According to ML-hybrid DFT (HSE06), Sc4In4Te10SeS in P2/c has a predicted energy gap of 0.76 eV.

According to ML-evGW0, Li2 Pb1 S4 Si1 in No. 71 has a predicted energy gap of 3.22 eV.

According to ML-hybrid DFT (HSE06), Ce1 Li1 Pb1 S13 Y6 in No. 143 has a predicted energy gap of 1.46 eV.

At the ML-hybrid DFT (HSE06) level, Ba2 Hg6 O9 Ra1 in No. 147 shows a predicted energy gap of 2.85 eV.

According to ML-hybrid DFT (HSE06), Bi4 Se5 Te1 in No. 146 has a predicted energy gap of 1.05 eV.

According to ML-hybrid DFT (HSE06), CuCoSe2 in P-4m2 has a predicted energy gap of 0.47 eV.

According to ML-HSE06+D3, Ra1 S1 in No. 63 has a predicted energy gap of 3.12 eV.

According to ML-hybrid DFT (HSE06), Ba1 Cd1 Lu1 O6 Sb1 in No. 4 has a predicted energy gap of 4.07 eV.

At the ML-hybrid DFT (HSE06) level, Np2OIrS in P3m1 shows a predicted energy gap of 0.00 eV.

According to ML-hybrid DFT (HSE06), Ni3 Pr1 S4 in No. 223 (remark: 4f levels left out) has a predicted energy gap of 0.00 eV.

At the ML model of an optimally tuned hybrid with spin-orbit coupling level, Cs1 O3 Sb1 in No. 227 shows a predicted energy gap of 3.51 eV.

According to ML-hybrid DFT (HSE06), Ag7 S2 Sc1 Si3 Te9 in No. 30 has a predicted energy gap of 1.49 eV.

According to an ML model of an optimally tuned hybrid with spin-orbit coupling, CdIn2Ge2Se5S3 in P2/m has a predicted energy gap of 2.34 eV.

According to ML-hybrid DFT (HSE06), As1 In3 P2 in No. 44 has a predicted energy gap of 1.05 eV.

At the ML-hybrid DFT (HSE06) level, Ca1 Cd4 O5 in No. 166 shows a predicted energy gap of 1.74 eV.

At the ML-hybrid DFT (HSE06) level, Ca4HgZnP4 in P-4m2 shows a predicted energy gap of 1.16 eV.